Estimated by a model fitted to DFT

Formula	Symmetry	Case	Method	Remark	Result
bulk 2H-WSe2	-	migration of the Cr interstitial, net charge 0	ML-estimated DFT-r2SCAN	-	migration barrier 1.14 eV
c-BN	-	F-Ca pair (F_N–Ca_B)	surrogate DFT-HSE06	-	binding energy (positive if they attract) (Fermi level at mid-gap) 3.71 eV
Ge	-	Na-Te pair (Na_i–Te_Ge)	surrogate DFT-HSE06	-	binding energy (positive if they attract) (Fermi level at the conduction band's bottom) 0.13 eV
ordered Hf0.5Zr0.5O2	Pc, monoclinic	Si-F pair (Si_Zr–F_O), modeled as an ordered alloy	surrogate DFT-HSE06	shallow levels aren't counted	transition level above valence band (+1/-1) 4.94 eV
hcp Ti	-	Se–vacancy pair moving on the Ti sublattice	ML-estimated DFT-r2SCAN	-	migration barrier 0.96 eV
2H-MoS2	P63/mmc, hexagonal	S-Re pair (S_i–Re_Mo)	ML-estimated DFT-HSE06	-	binding energy (positive if they attract) (Re_Mo(+1) + S_i(0) → Re_Mo–S_i(+1)) 0.41 eV
β-Ga2O3	-	Fe-C pair (Fe_Ga–C_O)	surrogate DFT-HSE06	shallow levels aren't counted	transition level above valence band (0/-1) 3.59 eV
rutile GeO2	P42/mnm, tetragonal	vacancy-Cd pair (V_Ge–Cd_Ge)	estimated DFT-HSE06	shallow levels aren't counted	transition level below conduction band (-2/-4) 1.31 eV
cubic Y2O3	Ia-3	Ag on Y's site next to interstitial Cl	ML-estimated DFT-HSE06	-	binding energy (positive if they attract) (Ag_Y(0) + Cl_i(+1) → Ag_Y–Cl_i(+1)) 1.28 eV
bixbyite In2O3	Ia-3	P on In's site next to W on In's site	ML-DFT-HSE06	-	binding energy (positive if they attract) (between neutral defects) 0.88 eV
4H-SiC	-	Co–vacancy pair moving on the C sublattice, singly negative	surrogate DFT-r2SCAN	-	migration barrier 4.1 eV
ceria (CeO2)	Fm-3m, cubic	Sc-Mg pair (Sc_Ce–Mg_Ce)	ML-predicted DFT-HSE06	shallow levels aren't counted	transition level above valence band (-1/-3) 1.4 eV
CdTe	-	H-S pair (H_i–S_Te)	ML-estimated DFT-HSE06	-	binding energy (positive if they attract) (S_Te(0) + H_i(+1) → S_Te–H_i(+1)) 0.61 eV
beta-Si3N4	-	C-C pair (C_Si–C_Si)	ML-estimated DFT-HSE06	-	binding energy (positive if they attract) (C_Si(-2) + C_Si(0) → C_Si–C_Si(-2)) 1.55 eV
monoclinic ZrO2	P21/c, monoclinic	Co-Ti pair (Co_i–Ti_Zr)	ML-predicted DFT-HSE06	shallow levels aren't counted	transition level above valence band (+3/+2) 1.31 eV
A-type La2O3	-	Sr-C pair (Sr_La–C_La)	ML-predicted DFT-HSE06	-	binding energy (positive if they attract) (C_La(+2) + Sr_La(0) → C_La–Sr_La(+2)) 0.9 eV
zinc-blende Si0.5Ge0.5	F-43m, cubic	B-Au pair (B_Si–Au_Ge), modeled as an ordered alloy	surrogate DFT-HSE06	shallow levels aren't counted	transition level above valence band (-1/-2) 0.79 eV
ZnO	-	vanadium in an interstitial position paired with an Al-for-Zn substitution	ML-DFT-HSE06	shallow levels aren't counted	transition level above valence band (+4/+3) 0.8 eV
HfO2	Pca21	Zr on Hf's site next to interstitial Na	estimated DFT-HSE06	-	binding energy (positive if they attract) (Fermi level at mid-gap) 0.02 eV
AlAs	-	Re-Cd pair (Re_Al–Cd_Al)	ML-estimated DFT-HSE06	shallow levels aren't counted	transition level below conduction band (+1/0) 1.31 eV
antiferrodistortive SrTiO3	-	Ga-Ga pair (Ga_Ti–Ga_Ti)	surrogate DFT-HSE06	shallow levels aren't counted	transition level above valence band (0/-2) 0.67 eV
θ-Al2O3	-	As–vacancy pair moving on the O sublattice, singly negative	ML-DFT-r2SCAN	-	migration barrier 4.22 eV
Si2N2O	Cmc21	S on N's site next to interstitial Cl	ML-DFT-HSE06	-	binding energy (positive if they attract) (between neutral defects) 4.16 eV
C54 TiSi2	-	Al–vacancy pair moving on the Si sublattice	estimated DFT-r2SCAN	-	migration barrier 1.13 eV